Estimates from a network trained on simulations:

Calculations on aluminium orthoborate (space group #148) with ML-r²SCAN (remark: without LO-TO splitting) yield a maximum zone-center phonon frequency (no LO-TO splitting) of 1192 cm^-1.
With ML-r²SCAN+U, we obtain for Mn6Fe2GeAs2O16 (space group #31) (remark: without LO-TO splitting) a maximum zone-center phonon frequency (no LO-TO splitting) of 826 cm^-1.
With ML-r²SCAN, we obtain for LiCa2FeN2 (space group P42/mnm) (remark: without LO-TO splitting) a maximum zone-center phonon frequency (no LO-TO splitting) of 724 cm^-1.
Calculations on K6Mg3Ag2H2Pd (space group #44) with ML-r²SCAN (remark: without LO-TO splitting) yield a maximum zone-center phonon frequency (no LO-TO splitting) of 850 cm^-1.
Calculations on Hg(NH2)F (space group #51) with ML-r²SCAN+rVV10 (remark: without LO-TO splitting) yield a maximum zone-center phonon frequency (no LO-TO splitting) of 3345 cm^-1.
Calculations on ordered Ra3Sr0.25Ca0.75RuO6 (space group #167) with ML-r²SCAN (remark: without LO-TO splitting) yield a maximum zone-center phonon frequency (no LO-TO splitting) of 621 cm^-1.
With ML-r²SCAN, we obtain for Cs2RhO3 (space group #71) (remark: without LO-TO splitting) a maximum zone-center phonon frequency (no LO-TO splitting) of 722 cm^-1.
Calculations on BaCd(CO3)2 (space group #148) with ML-r²SCAN (remark: without LO-TO splitting) yield a maximum zone-center phonon frequency (no LO-TO splitting) of 1424 cm^-1.
With ML-r²SCAN, we obtain for Ca2BiSbO6 (space group P21/c) (remark: without LO-TO splitting) a maximum zone-center phonon frequency (no LO-TO splitting) of 668 cm^-1.
With ML-r²SCAN+U, we obtain for Mn(SeO2)2(MoF6)2 (space group #14) (remark: without LO-TO splitting) a maximum zone-center phonon frequency (no LO-TO splitting) of 1019 cm^-1.
Calculations on RaTiO3 (space group #160) with ML-r²SCAN (remark: without LO-TO splitting) yield a maximum zone-center phonon frequency (no LO-TO splitting) of 589 cm^-1.
Calculations on Bi2CuSbSe5 (space group #36) with ML-r²SCAN+rVV10 (remark: without LO-TO splitting) yield a maximum zone-center phonon frequency (no LO-TO splitting) of 219 cm^-1.
With ML-r²SCAN, we obtain for VReSi4 (space group #181) (remark: without LO-TO splitting) a maximum zone-center phonon frequency (no LO-TO splitting) of 461 cm^-1.
With ML-r²SCAN, we obtain for BaAlSiP3 (space group P21) (remark: without LO-TO splitting) a maximum zone-center phonon frequency (no LO-TO splitting) of 498 cm^-1.
With ML-r²SCAN, we obtain for Rb8Co3O8 (space group #12) (remark: without LO-TO splitting) a maximum zone-center phonon frequency (no LO-TO splitting) of 722 cm^-1.
With ML-r²SCAN, we obtain for LaCrSe4(SeH) (space group #14) (remark: without LO-TO splitting) a maximum zone-center phonon frequency (no LO-TO splitting) of 1728 cm^-1.